Estimates, from a fitted model

# ML-estimated room-temperature thermal conductivity [W/(m K)]; ML-estimated formation energy [eV/atom]; ML-estimated Debye temperature θ_D [kelvins]; ML-estimated shear modulus G [GPa]
Au₃NbS₃.₆₉Se₀.₃₁ (P4̄3m) 1.03, -0.38, 174, 17.0
TaSe 11.0, -0.67, 239, 46.7
KCrSbO₆ 3.01, -1.74, 306, 20.0
Cu₃NbS₃.₉O₀.₁ (P4̄3m) 3.66, -0.72, 288, 25.2
BaNi₂Sb₄ 11.9, -0.51, 233, 31.1
Tl₃NbTe₄ 0.374, -0.35, 109, 8.0
Sm₃SbO₇ (Fm3̄m) 1.69, -3.23, 450, 82
Dy₃Al₅O₁₂ 9.2, -3.66, 640, 111
ZrTe₄ 4.61, -0.65, 183, 20.3
Hf₀.₉Ti₀.₁C (Fm3̄m) 30.6, -1.07, 573, 191
Ca₂.₉₅₈Mn₀.₀₀₃Fe₀.₀₉₉Tb₀.₂Al₁.₇₄Si₃O₁₂ 5.9, -3.42, 783, 103
NdTi₂Sn₂Pd₂ 3.44, -0.75, 252, 39.1
YGePd 13.3, -1.03, 302, 54
LiYCl₄ 1.43, -2.45, 242, 11.1
NdPdNO₂ 4.42, -1.80, 371, 66
CsAgTe (Pnma) 0.53, -0.75, 133, 10.3